Approximate values: calculated results with some random noise added.

As for a crystalline MoNi/amorphous HfO₂ stack, interfacial oxygen 7 nm⁻² (remark: a learned potential made the glass; doubtful), the barrier height Φ_Bp with approximate r2SCAN with HSE06 band edges comes out at 3.38 eV.
We report the approximate r²SCAN E_bind (S_O⁺⁴ + V_O⁺² ⇌ (S_O–V_O)⁺⁶, positive means attraction) for a nearest-neighbor V_O–S_O pair in monoclinic Ga₂O₃ (remark: S_O–v_O(+6) may not be converged; the host may rearrange around S_O–v_O(+6); S_O(+4) may not be converged; the host may rearrange around S_O(+4)) as -2.15 eV.
Question: For Sb substituting for Si on the film side of the interface between Si and amorphous Ti₀.₅₀Si₀.₅₀ (sample 14, site 4, coordinated by 5 Ti and 3 Si), what is the segregation energy relative to the bulk in approximate r2SCAN (VASP, relaxed)? Answer: about 0.29 eV.
The short answer is that the approximate r²SCAN E_bind (Hf_In⁺¹ + Mg_Zn⁰ ⇌ (Hf_In–Mg_Zn)⁺¹, positive means attraction) for a nearest-neighbor Mg_Zn–Hf_In pair in monoclinic InGaZnO₄ (P2/m, alloy in an ordered configuration) is 0.06 eV.
Approximate HSE06 + spin-orbit coupling puts the conduction band lineup (In₀.₈₁₂₅Al₀.₁₈₇₅P₀.₆₈₇₅Sb₀.₃₁₂₅ measured from Hg₀.₁₂₅Zn₀.₈₇₅Se₀.₃₁₂₅Te₀.₆₈₇₅) for the Hg₀.₁₂₅Zn₀.₈₇₅Se₀.₃₁₂₅Te₀.₆₈₇₅–In₀.₈₁₂₅Al₀.₁₈₇₅P₀.₆₈₇₅Sb₀.₃₁₂₅ heterointerface on a (110) InP substrate (remark: this method failed a lab check: barrier for electrons) at -0.02 eV.
Based on approximate HSE, the migration energy in the (0 0 1) plane for Au migration by the interstitial mechanism in InGaAs2 (P-4m2, ordered zinc-blende, charge +1) is estimated at about 0.23 eV.
According to approximate HSE, the E_bind (Fermi level at the host's own trapped electron's level, positive means attraction) for a nearest-neighbor Y_Zr–La_Zr pair in zircon-type ZrSiO₄ equals about -0.60 eV.
For a nearest-neighbor Hᵢ–V_Cu pair in cubic Cu₂O (Pn-3m) (remark: the host may rearrange around v_Cu(0)), the approximate HSE E_bind (neutral defects, positive means attraction) is 3.4 eV.
